At the ML-r2SCAN+rVV10 level, K3Rb4TlSe4 in P21 shows an energy offset of the second conduction band from the first of 0.3 eV.
At the ML-r2SCAN+rVV10 shifted to the HSE06 gap level, CaNd4O8Sr in Cm shows a long-wavelength refractive index of 1.9.
At the ML-DFT (r2SCAN) level, LaPN2 in C2/c shows an ionic contribution to the dielectric constant of 10.
At the ML-DFT (r2SCAN) level, AgPd11Sr in C2/m shows a volume-normalised absorption cross-section of a small spherical particle in water over 400–700 nm of 18 μm²/μm³.